Estimated by a model fitted to DFT

estimated HSE06 run on quartz-type GeO2, As occupying one O site immediately neighbouring P substituting for Ge finished: neutral-state association energy = 3.6 eV
estimated HSE06 run on hexagonal BN, single O atom replacing N paired with Li substituting for B at nearest-neighbour distance finished: binding energy for Li_B(0) + O_N(+1) → Li_B–O_N(+1) = 2.4 eV